Approximate values: calculated results with some random noise added.

The short answer is that the approximate HSE06+SOC valence band offset ΔEv (positive if lower in the second layer) for In0.1875Ga0.8125As/In0.4375Al0.5625As0.4375P0.5625 on GaAs(001) is about 0.64 eV.
Modelling the ZnSTe (Te content 62.5%)/CdSSe (Se content 18.75%) interface, strained to InP (001) with approximate HSE06+SOC, one finds that the valence band offset ΔEv (positive if lower in the second layer) is 1.14 eV.
The approximate HSE06+SOC functional places the valence band offset ΔEv (positive if lower in the second layer) for the CdS/HgCdS (Hg content 68.75%) interface, strained to InP (001) at -0.62 eV.
Property: valence band offset ΔEv (positive if lower in the second layer); system: Si0.25Ge0.75/Si on Si0.5Ge0.5(001); approximate HSE06+SOC value: 0.42 eV.
Property: valence band offset ΔEv (positive if lower in the second layer); system: the ZnCdSe (Zn content 43.75%)/CdMgS (Cd content 75%) interface, strained to InP (001); approximate HSE06+SOC value: 0.66 eV.
Based on approximate HSE06+SOC, the valence band offset ΔEv (positive if lower in the second layer) for the InAlAs (In content 25%)/GaAs interface, strained to GaAs (001) is estimated at -0.3 eV.
Within the approximate HSE06+SOC approximation, the valence band offset ΔEv (positive if lower in the second layer) for the AlSb/InGaAs (In content 68.75%) interface, strained to InAs (001) takes the value about -0.01 eV.
As for In0.1875Al0.4375Ga0.375P/In0.125Ga0.875P on GaP(001), the valence band offset ΔEv (positive if lower in the second layer) with approximate HSE06+SOC comes out at about -0.14 eV.
With exchange and correlation described by approximate HSE06+SOC, the valence band offset ΔEv (positive if lower in the second layer) for the In₀.₃₇₅Al₀.₅₆₂₅Ga₀.₀₆₂₅N/GaN interface, strained to ZnO (101̄0) (remark: this method failed a lab check: barrier for holes) is 0.02 eV.
